2L-SbS2 by ML-r²SCAN+rVV10 (remark: this method failed a lab check) => interfacial work of separation 0.318 J m⁻²
2L-Sn(OH)2 by ML-r²SCAN+rVV10 (remark: this method failed a lab check) => interfacial work of separation 0.504 J m⁻²
2L-MgCu3Cl2(OH)6 by ML-r²SCAN+rVV10 (remark: this method failed a lab check) => interfacial work of separation 0.740 J m⁻²
2L-VSe2Br2 by ML-r²SCAN+rVV10 (remark: this method failed a lab check) => interfacial work of separation 0.229 J m⁻²
2L-VReTe4 by ML-r²SCAN+rVV10 (remark: this method failed a lab check) => interfacial work of separation 0.346 J m⁻²
2L-AlSiSe3 by ML-r²SCAN+rVV10 (remark: this method failed a lab check) => interfacial work of separation 0.246 J m⁻²
bilayer NiAsCl3 by ML-r²SCAN+rVV10 (remark: this method failed a lab check) => interfacial work of separation 0.202 J m⁻²
2L-AlSe by ML-r²SCAN+rVV10 (remark: this method failed a lab check) => interfacial work of separation 0.224 J m⁻²
2L-PbNbO3F by ML-r²SCAN+rVV10 (remark: this method failed a lab check) => interfacial work of separation 0.487 J m⁻²
2L-PbSe2Te4 by ML-r²SCAN+rVV10 (remark: this method failed a lab check) => interfacial work of separation 0.357 J m⁻²
2L-Nb2CuSe4 by ML-r²SCAN+rVV10 (remark: this method failed a lab check) => interfacial work of separation 0.402 J m⁻²
2L-NbCoS4 by ML-r²SCAN+rVV10 (remark: this method failed a lab check) => interfacial work of separation 0.347 J m⁻²
bilayer WAg2Se4 by ML-r²SCAN+rVV10 (remark: this method failed a lab check) => interfacial work of separation 0.280 J m⁻²
2L-Bi2Te2S by ML-r²SCAN+rVV10 (remark: this method failed a lab check) => interfacial work of separation 0.289 J m⁻²
bilayer GeTe2 by ML-r²SCAN+rVV10 (remark: this method failed a lab check) => interfacial work of separation 0.334 J m⁻²
bilayer TaPd2Te2 by ML-r²SCAN+rVV10 (remark: this method failed a lab check) => interfacial work of separation 0.374 J m⁻²
2L-TaOsTe4 by ML-r²SCAN+rVV10 (remark: this method failed a lab check) => interfacial work of separation 0.364 J m⁻²
2L-ZrI2 by ML-r²SCAN+rVV10 (remark: this method failed a lab check) => interfacial work of separation 0.250 J m⁻²
2L-Ta2CuS4 by ML-r²SCAN+rVV10 (remark: this method failed a lab check) => interfacial work of separation 0.400 J m⁻²
bilayer ZnGa2S4 by ML-r²SCAN+rVV10 (remark: this method failed a lab check) => interfacial work of separation 0.383 J m⁻²
2L-NbS4Br by ML-r²SCAN+rVV10 (remark: this method failed a lab check) => interfacial work of separation 0.250 J m⁻²
2L-CoTe2 by ML-r²SCAN+rVV10 (remark: this method failed a lab check) => interfacial work of separation 0.786 J m⁻²
2L-Cu3Se2O6Cl2 by ML-r²SCAN+rVV10 (remark: this method failed a lab check) => interfacial work of separation 0.270 J m⁻²
2L-CoCl2 by ML-r²SCAN+rVV10 (remark: this method failed a lab check) => interfacial work of separation 0.207 J m⁻²
bilayer Nb2AgTe4 by ML-r²SCAN+rVV10 (remark: this method failed a lab check) => interfacial work of separation 0.449 J m⁻²
bilayer Ca2CuO2Br2 by ML-r²SCAN+rVV10 (remark: this method failed a lab check) => interfacial work of separation 0.274 J m⁻²
2L-Nb3TeI7 by ML-r²SCAN+rVV10 (remark: this method failed a lab check) => interfacial work of separation 0.259 J m⁻²
bilayer AlTe by ML-r²SCAN+rVV10 (remark: this method failed a lab check) => interfacial work of separation 0.215 J m⁻²
2L-CdPb2O2Br2 by ML-r²SCAN+rVV10 (remark: this method failed a lab check) => interfacial work of separation 0.312 J m⁻²
bilayer TaTe2 by ML-r²SCAN+rVV10 (remark: this method failed a lab check) => interfacial work of separation 0.413 J m⁻²
bilayer MnIrS4 by ML-r²SCAN+rVV10 (remark: this method failed a lab check) => interfacial work of separation 0.376 J m⁻²
2L-Mg2Al2Se5 by ML-r²SCAN+rVV10 (remark: this method failed a lab check) => interfacial work of separation 0.239 J m⁻²